Rough figures, taken from calculations and perturbed at random

approximate HSE06 gives Ba on Hf's site next to Zr on Hf's site in monoclinic HfO2 (space group P21/c) (remark: the host may rearrange around Ba_Hf–Zr_Hf(0)) a 0/-2 charge-state transition energy above the VBM of 1.57 eV.